Surrogate-model predictions

ML-estimated r²SCAN+rVV10 gives Sr(001) on MgTiO3(0001) (ilmenite structure) (remark: this method failed a lab check: a work of adhesion's change between two substrates) an ideal work of separation of 1.41 J m-2.
ML-estimated r²SCAN+rVV10 gives tetragonal barium titanate (110) on a chromium nitride (100) substrate an ideal work of separation of 1.37 J m-2.